Surrogate-model predictions

ML-r2SCAN+rVV10 gives the CsCl-type PrHg (111)/rhombohedral Bi (01-12) interface a work of separation W_sep of 1.78 J m-2.